Estimated by a model fitted to DFT

According to ML-estimated r2SCAN+rVV10, Mg(0001) on MoSi2(110) (molybdenum disilicide structure) (remark: this method has passed no lab check, and failed one on pairs that react) has a work of separation of 1.96 J/m2. At the ML-estimated r2SCAN+rVV10 level, a CoPt(001) [P4/mmm]/K(110) [Im-3m] junction shows a work of separation of 1.55 J/m2. At the ML-estimated r2SCAN+rVV10 level, Pnma Pt2Ge3(100) on P-3m1 Sc2C(01-11) shows a work of separation of 3.33 J/m2. According to ML-estimated r2SCAN+rVV10, a SrSn2As2(0001) [R-3m]/AgInSe2(101) [I-42d] junction (remark: this method failed a lab check: work of separation) has a work of separation of 0.39 J/m2.